Surrogate-model predictions

* Zn(0001) on MnP-type PtSi(111): ML-r2SCAN+rVV10 (remark: this method has passed no lab check, and failed one on pairs that react) work of separation 1.78 J/m²
* Li2CeN2(0001) (P-3m1) on a CaTiO3(100) (Pnma) substrate: ML-r2SCAN+rVV10 work of separation 0.97 J/m²